Machine-learning estimates, not calculations

- rhombohedral Sr₃V₂O₈ (0001)/tetragonal ScPO₄ (110): estimated r2SCAN+rVV10 interface separation energy 1.13 J m-2
- orthorhombic Ni₂Ge (100)/cubic LaZn (110): estimated r2SCAN+rVV10 interface separation energy 2.76 J m-2
- orthorhombic ZrPtGe (100)/rhombohedral Ba₃Nb₂O₈ (011̄2): estimated r2SCAN+rVV10 (remark: this method failed a lab check: work of separation) interface separation energy 1.62 J m-2
- tetragonal AlInP₂ (001) [zincblende (100)]/orthorhombic Rb₂Se₃ (010): estimated r2SCAN+rVV10 interface separation energy 0.57 J m-2
- trigonal HfTe₂ (0001)/rhombohedral KHoS₂ (0001): estimated r2SCAN+rVV10 (remark: this method failed a lab check: work of separation) interface separation energy 0.28 J m-2
- cubic Li (110)/tetragonal Mo₃B₂ (100): estimated r2SCAN+rVV10 interface separation energy 2.59 J m-2
- cubic NbN (100)/hexagonal Co (101̄1): estimated r2SCAN+rVV10 interface separation energy 2.8 J m-2
- NiAl (110)/Si₃N₄ (0001) (α-silicon nitride type) interface: estimated r2SCAN+rVV10 (remark: this method failed its lab check) work of interfacial separation per unit area 1.82 J m-2
- Be (0001)/CuAl2-type W₂B (101) interface: estimated r2SCAN+rVV10 (remark: this method has passed no lab check, and failed one on pairs that react) work of interfacial separation per unit area 4.57 J m-2
- I41/amd Mo2N(101) on Fd-3m LaMg2(100): estimated r2SCAN+rVV10 interface separation energy 3.36 J m-2
- hexagonal Pt₂B (0001)/hexagonal Tm (0001): estimated r2SCAN+rVV10 interface separation energy 4.7 J m-2
- Pm-3m CsAu(110) on P4mm PbTiO3(100): estimated r2SCAN+rVV10 interface separation energy 0.71 J m-2
- cubic PaIr₃ (111)/cubic Ir (111): estimated r2SCAN+rVV10 interface separation energy 4.65 J m-2
- CuZn (110)/GeO₂ (100) (rutile type) interface: estimated r2SCAN+rVV10 (remark: this method failed a lab check: a work of adhesion's change between two substrates) work of interfacial separation per unit area 1.19 J m-2
- hexagonal C (0001)/tetragonal Ca₄Bi₂O (001): estimated r2SCAN+rVV10 (remark: this method failed a lab check: work of separation) interface separation energy 0.3 J m-2
- hexagonal Hf₂S (0001)/hexagonal Cr₂AlC (0001): estimated r2SCAN+rVV10 interface separation energy 4.75 J m-2